Within ML-r2SCAN meta-GGA, amorphous Si40Ge17Te22Se21 (remark: a learned potential made the glass) is found to have a static dielectric constant of 13.0.
Within ML-r2SCAN meta-GGA, the (010) surface of BaSnO3 (P21/m) (from the bulk band edges) is found to have an ionization energy of 5.36 eV.
Within ML-r2SCAN+rVV10, monolayer MoS2 on RhTe2 is found to have a unrelaxed work of separation of 0.31 J/m².
a film of TiZn2 on 3C-SiC(110) was studied in ML-r2SCAN with HSE06 band edges (remark: this method failed a lab check), where its electron barrier equals 0.40 eV.
In(101) on CeO2(111) (fluorite structure) was studied in ML-r2SCAN+rVV10 with HSE06 band edges, where its electron barrier equals 0.80 eV.
amorphous 88.3SiO2–11.7Y2O3 (mol%) was studied in ML-r2SCAN meta-GGA (remark: a learned potential made the glass), where its static dielectric constant equals 6.15.
a film of ZrS2(0001) on CsAgO(110), fit 2 was studied in ML-r2SCAN+rVV10 (remark: this method failed a lab check), where its work of separation equals 0.33 J/m².
Zn0.4375Cd0.5625Se/In0.875Al0.125P on InP(001) was studied in ML-HSE06 + spin-orbit coupling (remark: this method failed a lab check), where its hole barrier from the first layer into the second equals -0.33 eV.
Within ML-r2SCAN+rVV10 with HSE06 band edges, Ta(110) on Nb2O5(110) (B-type pentoxide structure) is found to have an electron barrier of 0.22 eV.
Sr9Ni8Te23Mo3Rh (Fm-3m, No. 225) was studied in ML-PBEsol + spin-orbit coupling, where its phonon-limited resistivity at 300 K equals 161 μΩ cm.
Cc Ga2Se3(010) on F-43m GaSb(110) was studied in ML-r2SCAN+rVV10 with HSE06 band edges, where its valence offset (film less substrate) equals -1.18 eV.
Within ML-r2SCAN+rVV10, MgZnS2 (Pmn21, No. 31) (for T = 300 K) is found to have an isotopically pure lattice thermal conductivity of 15.4 W/(m K).
Within ML-r2SCAN+rVV10, Ba12In3AlTe2O24 (Cmmm, No. 65) is found to have an energy of formation of -2.60 eV/atom.
Sc2Ru3B5 (Ibam) was studied in ML-r2SCAN meta-GGA, where its bulk modulus equals 233 GPa.
Within ML-r2SCAN+rVV10, AgCrAs2S6 (P2/c, No. 13) (remark: without LO-TO splitting) is found to have a top optical phonon of 413 cm-1.
Y6CdMoO13 (R-3, No. 148) was studied in ML-r2SCAN meta-GGA, where its electronic permittivity equals 4.44.
Ca2AtCl3 (P-3m1, No. 164) was studied in ML-r2SCAN+U+rVV10, where its hole mass equals 1.31 m_e.
BiHgPS4 (C2/m, No. 12) was studied in ML-r2SCAN meta-GGA, where its electronic permittivity by r2SCAN equals 7.62.
Within ML-r2SCAN+rVV10, (ClO2)BF4 (Cc, No. 9) is found to have a shear modulus of 8.3 GPa.
Within ML-r2SCAN meta-GGA, the (110) surface plane of MgAs2 (C2/c, No. 15) (from the bulk band edges) is found to have an ionization energy of 4.59 eV.
The (11-1) surface plane of Sc2SeSCl2 (P2/c, No. 13) (from the bulk band edges) was studied in ML-r2SCAN meta-GGA, where its ionization energy equals 6.60 eV.
ZrSi3N3 (C2/m, No. 12) was studied in ML-HSE06 hybrid DFT, where its estimated band gap equals 0.00 eV.
A single silicon impurity atom in W (Im-3m, No. 229) was studied in ML-r2SCAN meta-GGA, where its heat of solution from its element equals 0.53 eV.
a film of AlB2(0001) on BaO2(110) was studied in ML-r2SCAN+rVV10 (remark: this method failed a lab check), where its work of separation equals 2.43 J/m².